Rough figures, taken from calculations and perturbed at random

HfZrO4 (space group Pc), complex of C on the O site and a N atom occupying an O site, an ordered alloy
functional: approximate HSE06
remark: the host may rearrange around C_O–N_O(+7); C_O–N_O(+7) may not be converged; C_O–N_O(+5) may not be converged; a level of C_O–N_O may be missing
location of ε(+7/+5) above the valence band edge: 0.87 eV

wurtzite GaN, nearest-neighbor pair of a V_Ga vacancy and a Si_Ga substitution
functional: approximate HSE06
transition level above valence band (-1/-2): 2.05 eV